# Predictions of a model fitted to DFT for materials that may not exist (not calculations)

Formula, Space group, Theory, Interband imaginary permittivity ε″ at 1 eV
orthorhombic C5Co4Mo2W4, Immm, ML-DFT-r2SCAN, 42.5
orthorhombic HfMo14Ta, Cmmm, ML-DFT-r2SCAN, 34.5
tetragonal O4PtSr2, I4/mmm, ML-DFT-r2SCAN, 0.230
rhombohedral Be3NiSi2Tm2W2, R3m, ML-DFT-r2SCAN, 31.9